Rough figures, taken from calculations and perturbed at random

hexagonal La2O3 (P-3m1), yttrium-nitrogen pair (Y(La)–N(O)); approximate HSE06 hybrid DFT; E_bind (positive if bound) for (N(O)–Y(La))^{0} from N(O)^{0} + Y(La)^{0} -0.31 eV
m-HfO2, magnesium-barium pair (Mg(Hf)–Ba(Hf)); approximate HSE06 hybrid DFT (remark: the host may rearrange around Ba_Hf–Mg_Hf(-2); the host may rearrange around Ba_Hf(0)); E_bind (positive if bound) for (Ba(Hf)–Mg(Hf))^{2-} from Ba(Hf)^{0} + Mg(Hf)^{2-} 1.3 eV
diamond cubic Si, iron-zinc pair (Fe(i)–Zn(Si)); approximate HSE06 hybrid DFT; E_bind (positive if bound) for EF at the VBM 1.35 eV
alpha-quartz SiO2, vacancy-vacancy pair (V(Si)–V(O)); approximate HSE06 hybrid DFT (remark: v_O–v_Si(-2) may not be converged; the host may rearrange around v_Si(-2)); E_bind (positive if bound) for (V(O)–V(Si))^{2-} from V(O)^{0} + V(Si)^{2-} 5.56 eV
wurtzite AlN (P63mc), vacancy-oxygen pair (V(N)–O(N)); approximate HSE06 hybrid DFT; trap depth Ec − Et (2-/1-) -0.15 eV
AlAs (F-43m), W migration by the interstitial mechanism, zinc-blende, charge 0; approximate HSE06 hybrid DFT (remark: At the highest saddle the closed shell isn't the lowest electronic state; If the spin changes on the way, to 2 unpaired electrons, the barrier in r2SCAN could be as low as 2.65 eV); 3D migration energy barrier Em 3.45 eV
4H-SiC (P63mc), vacancy-sulfur pair (V(C)–S(C)); approximate HSE06 hybrid DFT; trap level Et − Ev (0/1+) 1.76 eV
monoclinic ZrO2 (P21/c), vacancy-scandium pair (V(O)–Sc(Zr)); approximate HSE06 hybrid DFT; E_bind (positive if bound) for EF at the CBM -0.52 eV
α-Al2O3 (R-3c), zinc-carbon pair (Zn(Al)–C(Al)); approximate HSE06 hybrid DFT; E_bind (positive if bound) for EF at the VBM 0.27 eV
anatase TiO2, diffusion of titanium-site tantalum via titanium vacancies, charge state -3; approximate HSE06 hybrid DFT (remark: The r2SCAN search in 96 sites also met a path whose top is at only about 2.3 eV); migration barrier along [1 0 0] 2.97 eV
zinc-blende BAs, hafnium hopping between interstitial positions, charge state +2; approximate r2SCAN meta-GGA; 3D migration energy barrier Em 2.21 eV
zinc-blende Si0.5Ge0.5, hydrogen-boron pair (H(i)–B(Si)), modeled as an ordered alloy; approximate HSE06 hybrid DFT (remark: B_Si–H_i(0) can rearrange into a lower defect; B_Si(-1) can rearrange into a lower defect); E_bind (positive if bound) for EF at the CBM -0.29 eV
hexagonal GaN, phosphorus-beryllium pair (P(N)–Be(Ga)); approximate HSE06 hybrid DFT (remark: Be_Ga–P_N can rearrange into a lower defect); E_bind (positive if bound) for (Be(Ga)–P(N))^{0} from Be(Ga)^{0} + P(N)^{0} 1.25 eV
beta-Ga2O3 (C2/m), F on O's site next to S on O's site; approximate HSE06 hybrid DFT; E_bind (positive if bound) for neutral pair from neutral constituents 0.07 eV
bixbyite In2O3, hydrogen-zinc pair (H(i)–Zn(In)); approximate HSE06 hybrid DFT; E_bind (positive if bound) for (Zn(In)–H(i))^{1+} from Zn(In)^{0} + H(i)^{1+} 0.54 eV
Hf1 O4 Si1 (I41/amd), lanthanum-lanthanum pair (La(Hf)–La(Hf)); approximate HSE06 hybrid DFT; E_bind (positive if bound) for (La(Hf)–La(Hf))^{1-} from La(Hf)^{1-} + La(Hf)^{0} 0.3 eV